{"formula": "CrB on AlGaN2(0001)", "xc": "ML-r²SCAN", "interface energy [J/m2]": 2.8}
{"formula": "NiGe in contact with InGaP2(001)", "xc": "ML-r²SCAN", "interface energy [J/m2]": 1.0}
{"formula": "TiSb2 on AlGaAs2(110)", "xc": "ML-r²SCAN", "interface energy [J/m2]": 1.0}
{"formula": "Ti2Pd3 on GaAs(001)", "xc": "ML-r²SCAN", "interface energy [J/m2]": 0.4}